Rough figures, taken from calculations and perturbed at random.

In the approximate HSE06 description of a missing O atom complexed with a Si atom occupying a Ga lattice site in beta-gallium(III) oxide, the metastable transition level ε(2+/+) measured down from the CBM is about 2.15 eV.
Question: For a PdS2/SnSe2 van der Waals heterostructure (remark: this method failed a lab check: barrier for holes), what is the valence band discontinuity ΔE_v (positive if higher in SnSe2) in approximate r2SCAN+rVV10 with HSE06 band edges? Answer: about -0.3 eV.
The predicted energy change on moving the impurity from bulk germanium to the interface for the Ge/Si(110) heterojunction with C on an interfacial Ge or Si site (incorporated dose: 1.59x10^14 at/cm2), using approximate HSE06, is about -0.3 eV.
The short answer is that the approximate HSE06 binding energy E_b (positive = bound) for E_F at the VBM for Cl on S's site next to Ta on Mo's site in 2H-MoS2 (P63/mmc) is 0.77 eV.
Approximate r2SCAN with HSE06 band edges | the ZrNi2Ga/α-Ga2O3(0001) interface (remark: this method failed its lab check) | Schottky barrier Φ_p | 4.8 eV
With the approximate PBE0 functional, the binding energy E_b (positive = bound) for (S_O–V_Ga)[3+] formed from S_O[2+] + V_Ga[+] for a missing Ga atom complexed with a S atom occupying an O lattice site in beta-gallium(III) oxide (C2/m) (remark: S_O–v_Ga(+3) can rearrange into a lower defect; S_O–v_Ga can rearrange into a lower defect; v_Ga(+1) can rearrange into a lower defect; the host may rearrange around v_Ga(+1); v_Ga can rearrange into a lower defect) works out to 6.98 eV.
The value we adopt for the approximate HSE06 binding energy E_b (positive = bound) for neutral pair from neutral constituents of an O interstitial complexed with a Hf atom occupying a Zr lattice site in monoclinic zirconium dioxide (P2_1/c) is about 0.0 eV.
In approximate HSE06, the binding energy E_b (positive = bound) for (Ga_Hf–N_O)[3+] formed from Ga_Hf[-] + N_O[4+] associated with Ga on Hf's site next to N on O's site in HfZrO4 (Pc, an ordered alloy) is 3.0 eV.
Our approximate r2SCAN+rVV10 with HSE06 band edges estimate of the valence band discontinuity ΔE_v (positive if higher in Na2Te) for LaYO3(100) with a Na2Te(110) overlayer is about 1.3 eV.
The approximate r2SCAN prediction for the E(d = 4.6 Å) − E(nearest pair) for q = 0 (lowest found) of a Ta atom occupying a Hf lattice site complexed with a N atom occupying an O lattice site in m-hafnia is 0.3 eV.
